Rough figures, taken from calculations and perturbed at random

baddeleyite (ZrO₂), Y-Sr pair (YZr–SrZr); approximate HSE06 (remark: the host may rearrange around Sr_Zr–Y_Zr(0); the host may rearrange around Sr_Zr(0)); binding energy (positive if they attract) (between neutral defects): 1.34 eV
alpha-Al₂O₃, H-C pair (Hᵢ–C_{O}); approximate HSE06 (remark: the host may rearrange around C_O–H_i(-3)); transition level above valence band (-1/-3): 7.87 eV
monoclinic HfO₂, Ta-N pair (TaHf–NO); approximate HSE06; transition level above valence band (-1/-2): 5.15 eV
4H-SiC in P6₃mc, No. 186, F-C pair (Fᵢ–C_{Si}); approximate HSE06 (remark: the host may rearrange around C_Si–F_i(+1); C_Si–F_i can rearrange into a lower defect); binding energy (positive if they attract) (C_Si(0) + F_i(+1) → C_Si–F_i(+1)): 1.44 eV